According to ML-r2SCAN+rVV10 with HSE06 band edges, a MoO2 (100) [P42/mnm] contact on Ge3N4 (10-10) [P31c] (remark: this method failed a lab check) has an electron Schottky barrier of 2.39 eV.
At the ML-r2SCAN+rVV10 with HSE06 band edges level, a Ti2InN (0001) [P63/mmc] contact on BaZnO2 (0001) [P3121] (remark: this method failed a lab check) shows an electron Schottky barrier of 0.58 eV.
At the ML-r2SCAN+rVV10 with HSE06 band edges level, a Cu3Ge (001) [Pmmn] contact on CaO (100) [Fm-3m] (remark: this method failed a lab check) shows an electron Schottky barrier of 2.57 eV.
According to ML-r2SCAN+rVV10 with HSE06 band edges, a NbTe2 (10-1) [C2/m] contact on SnO2 (100) [P42/mnm] (remark: this method failed a lab check) has an electron Schottky barrier of -0.32 eV.
At the ML-r2SCAN+rVV10 with HSE06 band edges level, a Ta2C (0001) [P-3m1] contact on Ca4Al6O13 (100) [I-43m] (remark: this method failed a lab check) shows an electron Schottky barrier of 1.39 eV.
According to ML-r2SCAN+rVV10 with HSE06 band edges, a TaO2 (110) [P42/mnm] contact on CaS (100) [Fm-3m] (remark: this method failed a lab check) has an electron Schottky barrier of 0.98 eV.
At the ML-r2SCAN+rVV10 with HSE06 band edges level, P4/mmm MnPt(101) on P63/mmc MoTe2(0001) (remark: this method failed a lab check) shows an electron Schottky barrier of 0.34 eV.
At the ML-r2SCAN+rVV10 with HSE06 band edges level, a SrSn (111) [Cmcm] contact on CaGeN2 (001) [I-42d] (remark: this method failed a lab check) shows an electron Schottky barrier of 2.32 eV.
At the ML-r2SCAN+rVV10 with HSE06 band edges level, a Pt (111) [Fm-3m] contact on InGaP2 (100) [P-4m2] [zincblende (110)] (remark: this method failed a lab check) shows an electron Schottky barrier of 0.75 eV.
At the ML-r2SCAN+rVV10 with HSE06 band edges level, a Nb4AlC3 (0001) [P63/mmc] contact on Al2O3 (100) [C2/m] (remark: this method failed a lab check) shows an electron Schottky barrier of 1.73 eV.
According to ML-r2SCAN+rVV10 with HSE06 band edges, Pmmn Cu3Al(001) on F-43m CdS(110) (remark: this method failed a lab check) has an electron Schottky barrier of 0.12 eV.
At the ML-r2SCAN+rVV10 with HSE06 band edges level, P4/mmm CoPt(101) on P4/nmm WO3(001) (remark: this method failed a lab check) shows an electron Schottky barrier of -0.66 eV.
At the ML-r2SCAN+rVV10 with HSE06 band edges level, a HfMo2 (100) [Fd-3m] contact on AlF3 (10-14) [R-3c], coincidence cell 3 (remark: this method failed a lab check) shows an electron Schottky barrier of 3.07 eV.
According to ML-r2SCAN+rVV10 with HSE06 band edges, an Ag (111) [Fm-3m] contact on HgF2 (111) [Fm-3m] (remark: this method failed a lab check) has an electron Schottky barrier of -0.07 eV.
At the ML-r2SCAN+rVV10 with HSE06 band edges level, a C (0001) [P63/mmc] contact on Nd2O2Se (01-11) [P-3m1], coincidence cell 2 (remark: this method failed a lab check; 4f levels left out) shows an electron Schottky barrier of 2.31 eV.
According to ML-r2SCAN+rVV10 with HSE06 band edges, an Au (100) [Fm-3m] contact on Ge3N4 (10-10) [P31c] (remark: this method failed a lab check) has an electron Schottky barrier of 2.57 eV.
According to ML-r2SCAN+rVV10 with HSE06 band edges, a Ti2GaN (0001) [P63/mmc] contact on CuGaTe2 (110) [I-42d] (remark: this method failed a lab check) has an electron Schottky barrier of 0.43 eV.
According to ML-r2SCAN+rVV10 with HSE06 band edges, P63/mmc AuSn(10-10) on C2/c Bi2Se3O10(110) (remark: this method failed a lab check) has an electron Schottky barrier of 1.11 eV.
At the ML-r2SCAN+rVV10 with HSE06 band edges level, a Pt (111) [Fm-3m] contact on Gd2O3 (110) [Ia-3] (remark: this method failed a lab check; 4f levels left out) shows an electron Schottky barrier of 2.77 eV.
According to ML-r2SCAN+rVV10 with HSE06 band edges, P63/mmc AuSn(10-11) on P63mc InN(0001)A (remark: this method failed a lab check) has an electron Schottky barrier of -0.64 eV.
At the ML-r2SCAN+rVV10 with HSE06 band edges level, a TaIr3 (111) [Pm-3m] contact on CdSe (110) [F-43m] (remark: this method failed a lab check) shows an electron Schottky barrier of -0.38 eV.
At the ML-r2SCAN+rVV10 with HSE06 band edges level, a Pd (111) [Fm-3m] contact on BiFeO3 (11-20) [R3c] (remark: this method failed a lab check) shows an electron Schottky barrier of 1.55 eV.
According to ML-r2SCAN+rVV10 with HSE06 band edges, a LaRh (010) [Cmcm] contact on HfS3 (001) [P21/m] (remark: this method failed a lab check) has an electron Schottky barrier of 0.16 eV.
According to ML-r2SCAN+rVV10 with HSE06 band edges, a TaO2 (100) [P42/mnm] contact on ZnTe (100) [F-43m] (remark: this method failed a lab check) has an electron Schottky barrier of 1.31 eV.
At the ML-r2SCAN+rVV10 with HSE06 band edges level, a Hf2S (0001) [P63/mmc] contact on ZnGeAs2 (110) [I-42d] (remark: this method failed a lab check) shows an electron Schottky barrier of 0.44 eV.
According to ML-r2SCAN+rVV10 with HSE06 band edges, a Zr5Te6 (11-20) [P-3m1] contact on Ba2ZnAs2 (010) [Ibam] (remark: this method failed a lab check) has an electron Schottky barrier of 0.27 eV.
According to ML-r2SCAN+rVV10 with HSE06 band edges, Pm-3m ScPt(110) on P21 Te2O5(001) (remark: this method failed a lab check) has an electron Schottky barrier of 0.51 eV.
At the ML-r2SCAN+rVV10 with HSE06 band edges level, Fm-3m NiSi2(111) on P-1 In4Sn3O12(01-1) (remark: this method failed a lab check) shows an electron Schottky barrier of -0.60 eV.
At the ML-r2SCAN+rVV10 with HSE06 band edges level, P21/m HfTe3(001) on R-3m CuAlO2(01-12) (remark: this method failed a lab check) shows an electron Schottky barrier of 2.49 eV.
According to ML-r2SCAN+rVV10 with HSE06 band edges, a MnPt (110) [P4/mmm] contact on NiSi3P4 (102) [I-42m] (remark: this method failed a lab check) has an electron Schottky barrier of 0.48 eV.
According to ML-r2SCAN+rVV10 with HSE06 band edges, P21/m MoTe2(001) on Pnma SrZrO3(001) (remark: this method failed a lab check) has an electron Schottky barrier of 3.03 eV.
At the ML-r2SCAN+rVV10 with HSE06 band edges level, a PdHg (101) [P4/mmm] contact on LiZnN (110) [F-43m] (remark: this method failed a lab check) shows an electron Schottky barrier of 0.93 eV.